Calculated results with some random noise added

Al occupying one C site with one Mg atom in place of a host C atom as its nearest neighbour in diamond was studied in approximate HSE06, where its +1/0 level, VBM-referenced equals 1.29 eV.
The Sc-on-Si substitution and substitutional Be on the Si site on neighbouring sites in 4H-SiC was studied in approximate HSE06 (remark: Be_Si–Sc_Si(+1) can rearrange into a lower defect; Be_Si–Sc_Si can rearrange into a lower defect), where its binding energy (attraction positive) for Be_Si(0) + Sc_Si(0) + h⁺ → Be_Si–Sc_Si(+1) equals 0.77 eV.
Within approximate HSE06, the 1NN complex of Nb substituting for Zr with La occupying one Zr site in monoclinic ZrO2 is found to have a 0/-1 level, VBM-referenced of 4.35 eV.
Within approximate r2SCAN, Zn_Co + V_Co complex in CoSi2 (fluorite-type) is found to have a kinetic barrier to long-range diffusion (in all three dimensions) of 3.37 eV.
Within approximate HSE06, He migration by the interstitial mechanism in La2O3 (P-3m1) (hexagonal, charge 0) (remark: The lowest form's or the saddle's largest moves, in the smaller cell and then in HSE06, add up to over 0.8 Å, so HSE06's value is less sure) is found to have a migration barrier (within the (0 0 1) plane) of 1.12 eV.
Interstitial gallium diffusion in InP (F-43m) (zinc-blende, charge +3) was studied in approximate HSE06, where its migration energy (in all three dimensions) equals 1.67 eV.
Within approximate HSE06, a nearest-neighbor pair of an extra, interstitial O atom and F replacing an O atom in HfZrO4 (Pc) (an ordered alloy) (remark: the host may rearrange around F_O–O_i(+1)) is found to have a fixed-charge binding energy for F_O(+1) + O_i(0) → F_O–O_i(+1) of 0.3 eV.
Within approximate HSE06, a complex of hafnium on the yttrium site and substitutional zirconium on the yttrium sublattice in bixbyite Y2O3 is found to have a ε(+2/+1) − E_V of 4.94 eV.
Hf on the Si sublattice paired with a single C atom replacing O at nearest-neighbour distance in α-quartz SiO2 was studied in approximate HSE06 (remark: C_O–Hf_Si(+1) may not be converged; the host may rearrange around C_O–Hf_Si(+1)), where its energy of the +1/0 transition above the valence band top equals 3.17 eV.
Within approximate r2SCAN, substitutional Ge on the Si sublattice diffusing with a Si vacancy in orthorhombic NiSi is found to have a migration energy (along [0 1 0]) of 1.1 eV.
A H interstitial beside Ta replacing a Hf atom in HfO2 (Pca21) was studied in approximate HSE06 (remark: some electrons of Ta_Hf–H_i(-6) may be the host's own; Ta_Hf–H_i(-6) may not be converged; some electrons of Ta_Hf(-5) may be the host's own; Ta_Hf(-5) may not be converged), where its energy lowering upon pairing, Ta_Hf(-5) + H_i(-1) → Ta_Hf–H_i(-6) equals -0.14 eV.
N substituting for O with Mg on the Al sublattice as its nearest neighbour in theta-Al2O3 was studied in approximate HSE06 (remark: Mg_Al–N_O(+3) has rearranged away from the named sites; the host may rearrange around Mg_Al–N_O(+3)), where its +3/+2 charge-state transition energy above the VBM equals 0.2 eV.
Si in interstitial configuration carrying total charge +2 in GaN (P63mc) (wurtzite) was studied in approximate r2SCAN (remark: In r2SCAN a form with the displaced host atom further from the guest, or the host further rearranged, lies up to 0.3 eV below the lowest compact form), where its migration barrier (within the (0 0 1) plane) equals 0.91 eV.
A complex of Sc at an Al site and the Al vacancy in wurtzite AlN was studied in approximate HSE06 (remark: Sc_Al–v_Al can rearrange into a lower defect), where its ε(0/-1) measured down from the conduction band edge equals 3.73 eV.
Within approximate HSE06, substitutional P on the Si sublattice in ZrSiO4 (I41/amd) is found to have a ε(+1/-1) measured down from the conduction band edge of 1.11 eV.
Within approximate r2SCAN, the N interstitial in TaC (Fm-3m) (rock-salt) is found to have a kinetic barrier to long-range diffusion (in all three dimensions) of 1.11 eV.
Fe atom at an interstitial site, q = +3 in rutile SnO2 (unpaired electrons: 5) was studied in approximate HSE06, where its migration barrier (along [0 0 1]) equals 0.08 eV.
The first-neighbour pair formed by the N-on-O substitution and the Y-on-Sn substitution in tetragonal SnO was studied in approximate HSE06 (remark: N_O–Y_Sn(0) has rearranged away from the named sites), where its binding energy at E_F = mid-gap equals 0.25 eV.
Within approximate HSE06, substitutional P on the Se site adjacent to P substituting for Se in 2H-WSe2 (remark: P_Se–P_Se(0) has its parts in two layers) is found to have a binding energy of the neutral pair of 0.13 eV.
Within approximate HSE06, a nearest-neighbor pair of a Zn_Ga substitution and substitutional Mg on the Ga sublattice in zinc-blende GaAs (F-43m) (remark: Mg_Ga–Zn_Ga(-1) may not be converged) is found to have a binding energy (positive if they attract) (Mg_Ga(-1) + Zn_Ga(-1) + h⁺ → Mg_Ga–Zn_Ga(-1)) of -0.36 eV.
A complex of Be in place of one B atom and a C_N substitution in cubic BN was studied in approximate HSE06, where its binding energy with pair and constituents neutral equals 1.86 eV.
Interstitial antimony diffusion in WS2 (P63/mmc) (bulk 2H, charge 0, unpaired electrons: 1) was studied in approximate HSE06 (remark: r2SCAN's barrier changed by -0.34 eV from the smaller supercell to the larger, so it may not be converged in the cell's size), where its diffusion barrier (within the (0 0 1) plane) equals 0.54 eV.
Within approximate HSE06, Bi occupying one Si site adjacent to a single Bi atom replacing Si in silicon is found to have a binding energy for Bi_Si(+1) + Bi_Si(+1) → Bi_Si–Bi_Si(+2) of -0.9 eV.
A complex of an In atom occupying a Ga site and substitutional Li on the Ga sublattice in β-Ga2O3 was studied in approximate HSE06, where its transition level above valence band (-1/-2) equals 2.02 eV.
N on O's site next to a vacancy of O in sinoite (Si2N2O) was studied in approximate HSE06, where its binding energy in the neutral charge state equals 0.13 eV.
Within approximate r2SCAN, Mo atom at an interstitial site carrying total charge +1 in CdTe (zinc-blende, unpaired electrons: 5) is found to have a migration barrier (in all three dimensions) of 0.09 eV.
A Be atom occupying a B site next to a vacancy on the As site in cubic BAs was studied in approximate HSE06 (remark: Be_B–v_As can rearrange into a lower defect; v_As(+1) can rearrange into a lower defect), where its fixed-charge binding energy (q = 0) equals 1.3 eV.
Within approximate HSE06, interstitial silver diffusion in ZnTe (F-43m) (zinc-blende, charge +1) is found to have a hopping barrier for long-range diffusion (in all three dimensions) of 0.39 eV.
The F_O-F_O complex in wurtzite ZnO was studied in approximate HSE06, where its binding energy (positive if they attract) (between neutral defects) equals -0.87 eV.
Ni-site Re with an adjacent Ni vacancy in Ni (fcc) was studied in approximate r2SCAN, where its hopping barrier for long-range diffusion (in all three dimensions) equals 1.68 eV.
Cu_int in the +1 charge state in LiTaO3 (rhombohedral) was studied in approximate r2SCAN, where its hopping barrier for long-range diffusion (within the (0 0 1) plane) equals 0.74 eV.
A nearest-neighbor pair of a Ge vacancy and P at a Si site in zinc-blende SiGe (F-43m) (an ordered alloy) was studied in approximate HSE06 (remark: P_Si–v_Ge(0) can rearrange into a lower defect; P_Si–v_Ge(-1) can rearrange into a lower defect), where its 0/-1 thermodynamic level below the CBM equals 0.71 eV.